Values estimated by a neural network for materials that may not exist.

ML-r²SCAN gives H6Ho2Re [Fm-3m, no. 225] a phonon-limited resistivity at 300 K of 35.8 μΩ cm.
ML-r²SCAN gives Ca3Li3Ni6Sb6V2 [P-3m1, no. 164] a phonon-limited resistivity at 300 K of 85 μΩ cm.